Machine-learning estimates, not calculations

## ErSb(100)/rhombohedral Ga$_2$O$_3$(0001) stack
ML-r2SCAN+rVV10 results
remark: this method failed a lab check: work of separation
ideal work of separation: 1.4 J/m²

## Pt$_2$B(0001)/ZrTe(11$\bar{2}$0) stack
ML-r2SCAN+rVV10 results
ideal work of separation: 2.7 J/m²

## CuAu(110)/PtSn$_2$(111) stack
ML-r2SCAN+rVV10 results
ideal work of separation: 1.8 J/m²

## TaMoN(001)/B$_{13}$C$_2$(01$\bar{1}$5) stack
ML-r2SCAN+rVV10 results
ideal work of separation: 1.8 J/m²

## hexagonal YSi$_2$(10$\bar{1}$0)/YSe(100) stack
ML-r2SCAN+rVV10 results
ideal work of separation: 1.6 J/m²

## GaP(110)/Ba$_3$P$_2$O$_8$(0001) stack
ML-r2SCAN+rVV10 results
ideal work of separation: 0.3 J/m²

## Hf(0001)/Sr$_4$P$_2$O(101) stack
ML-r2SCAN+rVV10 results
remark: this method failed a lab check: work of separation
ideal work of separation: 1.6 J/m²

## K(110) on a litharge-type PbO(001) substrate
ML-r2SCAN+rVV10 results
remark: this method failed a lab check: a work of adhesion's change between two substrates
ideal work of separation: 0.3 J/m²

## LaMg(111)/SrZnO$_2$(001) stack
ML-r2SCAN+rVV10 results
remark: this method failed a lab check: work of separation
ideal work of separation: 1.5 J/m²

## A15 W(111)/SrIn$_2$P$_2$(0001) stack
ML-r2SCAN+rVV10 results
remark: this method failed a lab check: work of separation
ideal work of separation: 3.5 J/m²

## SrHg(110)/VIr$_3$(110) stack
ML-r2SCAN+rVV10 results
ideal work of separation: 3.3 J/m²

## Pmmn CuTe(001) on P6/mmm YB2(11-20)
ML-r2SCAN+rVV10 results
ideal work of separation: 1.2 J/m²

## Pb(001) on a rock salt-type NaF(001) substrate
ML-r2SCAN+rVV10 results
remark: this method failed a lab check: a work of adhesion's change between two substrates
ideal work of separation: 0.2 J/m²

## Al(001) on a rock salt-type ScN(001) substrate
ML-r2SCAN+rVV10 results
remark: this method failed its lab check
ideal work of separation: 1.1 J/m²

## Ni(001) on TaB(111) (CrB structure)
ML-r2SCAN+rVV10 results
remark: this method has passed no lab check, and failed one on pairs that react
ideal work of separation: 4.7 J/m²

## NbRh$_3$(110)/CaCN$_2$(11$\bar{2}$0) stack
ML-r2SCAN+rVV10 results
remark: this method failed a lab check: work of separation
ideal work of separation: 1.3 J/m²

## Fe(110) on a FeSi-type CoSi(001) substrate
ML-r2SCAN+rVV10 results
remark: this method has passed no lab check, and failed one on pairs that react
ideal work of separation: 3.7 J/m²

## CsBr(110)/trigonal GeO$_2$(01$\bar{1}$1) stack
ML-r2SCAN+rVV10 results
ideal work of separation: 0.7 J/m²

## PdTe$_2$(0001)/Pd(100) stack
ML-r2SCAN+rVV10 results
ideal work of separation: 2.5 J/m²

## Fm-3m YH2(111) on P6/mmm YCo5(0001)
ML-r2SCAN+rVV10 results
ideal work of separation: 2.7 J/m²

## HfC(100)/SnS$_2$(0001) stack
ML-r2SCAN+rVV10 results
remark: this method failed a lab check: work of separation
ideal work of separation: 0.8 J/m²

## Fe(100)/Cu$_3$NbS$_4$(100) stack
ML-r2SCAN+rVV10 results
remark: this method failed a lab check: work of separation
ideal work of separation: 1.9 J/m²

## Ba$_2$ZnAs$_2$(110)/CaMg$_2$Sb$_2$(0001) stack
ML-r2SCAN+rVV10 results
ideal work of separation: 0.8 J/m²

## HfRu(100)/ZnGeAs$_2$(110) stack
ML-r2SCAN+rVV10 results
remark: this method failed a lab check: work of separation
ideal work of separation: 3.1 J/m²